Ba2Pt5B4 (#12), (10-1) slab by ML-RPBE => adsorption energy of N by RPBE -0.3 eV
Mg3SiC (#221), (100) slab by ML-DFT-PBEsol => surface energy 0.9 J/m²